formula  symmetry  system  functional  remark  result
ScRhAu  Imm2, No. 44  -  ML-r2SCAN  -  σ_abs/V for a small spherical nanoparticle in water at λ = 400–700 nm 12 μm²/μm³
CaAg2SiSeS3  P1, No. 1  V_Ca  ML-DD-RSH-CAM  further charges may be stable  (0/-) thermodynamic transition level below the conduction band edge 1.6 eV
Hf8Nb9As3Se11S2  C2/m, No. 12  -  ML-r2SCAN  -  elastic modulus 148 GPa
Bi2MgZrO6  R3, No. 146  -  ML-r²SCAN shifted to the HSE06 gap  -  Abbe number (νd) 22
Sr2La3Mg4Zr4Sc3  P1, No. 1  -  ML-r2SCAN  -  net magnetization 0.00 μB/atom
CsCeSe2  R-3m, No. 166  -  ML-HSE06  -  refraction index 2.1
rock-salt PaN(100) contact to α-ZnAl2S4(100)  -  -  ML-r²SCAN+rVV10 with HSE06 band edges  this method failed a lab check  φBp 2.6 eV
Co5Cu2Si3PtAu10  R3m  -  ML-r2SCAN  -  crystal density 14 g/cm³